Estimates, from a fitted model

# ML-estimated transverse sound velocity [mm/μs]; ML-estimated volume per atom [Å³ per atom]; ML-estimated thermal conductivity [W/mK]; ML-estimated Debye temperature [kelvin]
Ca₂Mg₇ | 3.4 27.2 47.0 370
Cs3InI3Cl3 | 1.1 41.7 0.328 107
Zr2GaNi2Te | 2.8 18.04 5.3 337
Ca2MgSb2 | 2.5 29.7 1.50 263
Cd₃S | 1.5 22.2 13.4 169
YbAgP | 2.2 19.75 1.93 244
ZrIrP | 3.1 15.27 7.1 377
KBr₀.₉₂Cl₀.₀₈ | 1.7 35.6 2.64 173
SrCrBr₅ | 1.5 30.3 0.76 157
CeScAu (space group Pnma) | 1.6 25.2 2.89 178
N₀.₉₉Ta₀.₀₁ | 1.0 19.82 1.74 99.3
Ta2Ge | 2.7 16.66 13.6 345
Li0.85Sr0.15InTe2 | 1.6 31.2 1.14 172
HoZn₈Cu₅ | 2.7 14.38 40.5 369
Nb₂CN | 4.8 10.78 53 651
FeCuSi | 3.3 11.92 8.7 454
In₀.₇Sn₀.₃ | 1.2 27.1 28.2 132
Ba0.42Co4P10.95Sn1.05 | 4.4 14.86 8.6 557
TaBiF₈ | 1.7 15.32 0.81 215
Ag₃As₀.₁₇Sb₀.₈₃S₃ | 1.1 21.9 0.280 130
Be2.99Lu0.01Sb2 | 2.6 17.29 8.6 327
Mg₂Si₀.₄₉Sn₀.₅O₀.₀₀₁Bi₀.₀₀₉ | 3.6 23.6 3.77 428
Ni₀.₆Pd₂.₄MgC₀.₉₇ | 2.3 12.86 11.2 230
MgBi₄Rh₂ | 1.5 24.0 8.7 161